Properties predicted by machine learning for known or invented materials (not simulated directly).

According to ML-r2SCAN+rVV10, a neutral Se vacancy (VSe) in orthorhombic Ra2TmInSe5 [Cmc21, orthorhombic] (Se-rich regime) has a formation energy of 2.31 eV.
According to ML-r2SCAN+rVV10, a neutral S vacancy in Bi2TeS5 [Pmmn] (S-rich) has a formation energy of 0.59 eV.
At the ML-DFT-r2SCAN level, a neutral Fe vacancy in Fe5GeB2 [I4/mcm] (Fe-rich) shows a formation energy of 1.21 eV.
At the ML-DFT-r2SCAN level, a neutral Se vacancy in CdSe [Fm-3m] (Se-rich) shows a formation energy of 1.83 eV.
At the ML-DFT-r2SCAN level, a neutral Th vacancy (VTh) in tetragonal ThPbO4 [I41/a, tetragonal] (Th-rich regime) shows a formation energy of 15.31 eV.
At the ML-DFT-r2SCAN level, a neutral Pt vacancy (VPt) in monoclinic PtCu2Ga2 [C2/m, monoclinic] (Pt-rich regime) shows a formation energy of 1.80 eV.
According to ML-DFT-r2SCAN, a neutral O vacancy in Lu2MoO6 [I41/acd] (O-rich) has a formation energy of 4.33 eV.
At the ML-DFT-r2SCAN level, a neutral Te vacancy (VTe) in monoclinic TlCuPTeSe2 [P21/c, monoclinic] (Te-rich regime) shows a formation energy of 0.92 eV.
At the ML-DFT-r2SCAN level, a neutral Pt vacancy (VPt) in cubic MgPt3B [Pm-3m, cubic] (Pt-rich regime) shows a formation energy of 0.52 eV.
According to ML-DFT-r2SCAN, a neutral O vacancy (VO) in orthorhombic Zn2Fe3O8 [Imm2, orthorhombic] (O-rich regime) has a formation energy of 1.10 eV.
According to ML-DFT-r2SCAN, a neutral Rh vacancy (VRh) in orthorhombic RhPd14Zn [Amm2, orthorhombic] (Rh-rich regime) has a formation energy of 0.90 eV.
At the ML-DFT-r2SCAN level, a neutral Te vacancy (VTe) in monoclinic Y4OTe [P2/m, monoclinic] (Te-rich regime) shows a formation energy of 3.85 eV.
At the ML-DFT-r2SCAN level, a neutral N vacancy (VN) in orthorhombic trihafnium tetranitride (Hf3N4) [Cmcm, orthorhombic] (N-rich regime) shows a formation energy of 2.54 eV.
At the ML-r2SCAN+rVV10 level, a neutral O vacancy (VO) in monoclinic Sc5ZrO4 [P2/m, monoclinic] (O-rich regime) shows a formation energy of 6.32 eV.
According to ML-DFT-r2SCAN, a neutral O vacancy (VO) in triclinic Ca2PbSnGe2O10 [P-1, triclinic] (O-rich regime) has a formation energy of 1.92 eV.
According to ML-DFT-r2SCAN, a neutral N vacancy in Y2HfZr9N12 [P4/mmm] (N-rich) has a formation energy of 2.92 eV.